Estimates from a network trained on simulations for possibly hypothetical materials:

Within ML-HSE06 with spin–orbit coupling, Al0.25In0.75As/Al0.5In0.5As (substrate: In0.5Al0.5As0.75Sb0.25(001)) is found to have a predicted band gap of In0.5Al0.5As of 1.23 eV. Within ML-HSE06 with spin–orbit coupling, In0.4375Ga0.5625As/In0.4375Al0.5625As on In0.5Al0.5As(001) is found to have a predicted band gap of In0.4375Al0.5625As of 1.54 eV. In0.75Ga0.25As0.875P0.125/In0.625Al0.125Ga0.25As0.375P0.625 (substrate: GaSb(110)) was studied in ML-HSE06 with spin–orbit coupling, where its predicted band gap of In0.625Al0.125Ga0.25As0.375P0.625 equals 0.535 eV. Within ML-HSE06 with spin–orbit coupling, GaSb/Al0.5Ga0.5As0.1875Sb0.8125 on InP(001) is found to have a predicted band gap of Al0.5Ga0.5As0.1875Sb0.8125 of 1.12 eV.